Surrogate-model predictions

Crystal & Method & Remark & Work of separation [J/m2] \\
\hline
LaCu$_2$(10-11) (P6/mmm) covered by SrPd$_5$(10-10) (P6/mmm) & ML-predicted r2SCAN+rVV10 & - & 3.8 \\
MgAg(100) (Pm-3m) covered by Ti$_3$AlN(100) (Pm-3m) & ML-predicted r2SCAN+rVV10 & - & 2.2 \\
Cu$_3$TaSe$_4$(100) (P-43m) covered by Pt(100) (Fm-3m) & ML-predicted r2SCAN+rVV10 & this method failed a lab check: work of separation & 1.7 \\
Cu(110) (Fm-3m) covered by NiGe(001) (Pnma) & ML-predicted r2SCAN+rVV10 & - & 3 \\
KCl(100) (Fm-3m) covered by WC(10-10) (P-6m2) & ML-predicted r2SCAN+rVV10 & this method failed a lab check: work of separation & 0.4 \\
CaF$_2$(110) (Fm-3m) covered by BiFeO$_3$(11-20) (R3c) & ML-predicted r2SCAN+rVV10 & - & 1.1 \\
Immm V3B4(110) on Fm-3m TiN(100) & ML-predicted r2SCAN+rVV10 & - & 3.8 \\
MoSi$_2$(110) (I4/mmm) covered by LuRh$_2$(111) (Fd-3m) & ML-predicted r2SCAN+rVV10 & - & 4.4 \\
LaGa$_2$(0001) (P6/mmm) covered by TiB$_2$(10-12) (P6/mmm) & ML-predicted r2SCAN+rVV10 & - & 2.9 \\
P63/mcm Zr5Si3(10-10) on R-3c InF3(01-12) & ML-predicted r2SCAN+rVV10 & this method failed a lab check: work of separation & 3.6 \\
Sn(100) on PdSi(111) (MnP structure) & ML-predicted r2SCAN+rVV10 & this method has passed no lab check, and failed one on pairs that react & 1.5 \\
K(110)/C(110) (diamond type) stack & ML-predicted r2SCAN+rVV10 & this method failed its lab check & 1.3 \\